| crystal | space group | case | theory | result |
|---|---|---|---|---|
| Y$_{4}$MgO$_{5}$ | I4/m, #87 | - | ML-r2SCAN | sunlight absorbed by an opaque piece 30.2 % |
| NaAsSe$_{2}$ | P4$_{2}$/m, #84 | at 300 K | ML-r2SCAN+rVV10 | median lifetime (heat carriers) 6.4 ps |
| Ag$_{6}$SeSF$_{2}$ | Pnnm, #58 | - | ML-r2SCAN | predicted least direct gap with spin-orbit coupling 0.55 eV |
| Ni6O13 | C2/m | - | ML-r2SCAN+U | elastic constant (C33) 110 GPa |
| Mo$_{2}$Pd$_{9}$Zn | P-1, #2 | - | ML-r2SCAN | density 11.5 g/cm³ |
| Ba6Nb6Si14Rh3 | Immm | - | ML-r2SCAN | unscreened plasma energy of free electrons 2.04 eV |
| In3AsSe3 | Cm | - | ML-r2SCAN+rVV10 | Debye temperature 189 K |
| Li2HgS2 | C2/m | - | ML-r2SCAN | transverse sound speed 1.60 km/s |
| CuNb2AsSe2 | I-4m2 | (116) surface | ML-r2SCAN | tensile surface stress averaged over directions 1.22 N/m |
| Cu$_{4}$ZnSb | F-43m, #216 | - | ML-r2SCAN | lowest plasmon 14.7 eV |
| H$_{23}$C$_{33}$S$_{4}$N$_{5}$O$_{5}$ | R3, #146 | - | ML-r2SCAN + SOC | valence spin splitting 0.02 meV |
| Sr$_{3}$Ga$_{3}$P$_{5}$ | Cmcm, #63 | - | ML-r2SCAN+rVV10 and r2SCAN | highest polar longitudinal frequency 385 cm-1 |
| AgAlCl$_{5}$ | C2/c, #15 | - | ML-r2SCAN+rVV10 shifted to the HSE06 gap | efficiency of an ideal solar cell 0.5 μm thick by direct absorption 27.3 % |
| La(SO$_{3}$)Cl | Pnma, #62 | at 300 K | ML-r2SCAN | lattice thermal diffusivity 0.71 mm²/s |
| Er4Ni13As4 | P4mm | - | ML-r2SCAN | interband ε2 (0.75 eV) 55 |
| La$_{12}$Al$_{16}$Ir$_{7}$Pt$_{8}$Rh | R-3m, #166 | - | ML-r2SCAN | cohesive energy with spin-orbit coupling 5.49 eV/atom |